Ce₂Te₇O₁₇Br₂ (P2/c, #13) by ML-r²SCAN => electronic permittivity 5.1
Dy₃CuGeS₇ (P6₃, #173) by ML-r²SCAN => electronic permittivity 7.1
Ca2Ge3O8 (C2/m) by ML-HSE06, on the structure from r2SCAN => electronic permittivity in HSE06 3.3
gamma-copper pyrovanadate by ML-HSE => electronic permittivity 4.4
Ga₄Sb₃As (P4̄3m, #215) by ML-HSE06, on the structure from r2SCAN+rVV10 => electronic permittivity in HSE06 14
K2CuW2O8 (P-1) by ML-r2SCAN and HSE06 => electronic permittivity 3.4
CsN3 (I4/mcm) by ML-HSE => electronic permittivity 2.5
CsSrGeNbO₆ (F4̄3m, #216) by ML-r²SCAN => electronic permittivity by r2SCAN 4.8
zinc zirconium bromide ZnZrBr₆ (Fm3̄m, #225) by ML-HSE => electronic permittivity 4.0
potassium zinc gallium fluoride KZnGaF₆ (P3̄1c, #163) by ML-HSE => electronic permittivity 1.9
sodium titanium oxide Na₂TiO₃ (Pnma, #62) by ML-r²SCAN => electronic permittivity by r2SCAN 3.0
calcium hexafluorotitanate (CaTiF₆) (R3̄, #148) by ML-r²SCAN => electronic permittivity by r2SCAN 2.1
barium calcium gallium sulfide BaCaGa₄S₈ (Imm2, #44) by ML-r²SCAN => electronic permittivity 5.1
Ge3As4P2 (P21/c) by ML-r²SCAN => electronic permittivity 11
BaCu2ZrS4 (I222) by ML-HSE => electronic permittivity 5.6
nickel platinum fluoride NiPtF₆ (R3̄, #148) by ML-r2SCAN and HSE06 => electronic permittivity 2.9
Mo₃WSe₄SO₃ (P3m1, #156) by ML-HSE => electronic permittivity 10
Hf₂N₂Te (I4/mmm, #139) by ML-r²SCAN => electronic permittivity by r2SCAN 10
Rb₈H₈Br₇ClF₈ (P1̄, #2) by ML-HSE06, on the structure from r2SCAN+rVV10 => electronic permittivity in HSE06 2.3
cadmium aluminum oxide CdAl₆O₁₀ (Cm, #8) by ML-HSE => electronic permittivity 3.0
potassium sodium silver oxide KNa₂AgO₂ (Pnnm, #58) by ML-HSE => electronic permittivity 3.1
C21H36O8 (P1) by ML-HSE => electronic permittivity 2.3
calcium tin telluride Ca₄SnTe₅ (R3̄m, #166) by ML-r²SCAN => electronic permittivity by r2SCAN 7.7
SrI2 (P-3m1) by ML-HSE => electronic permittivity 3.3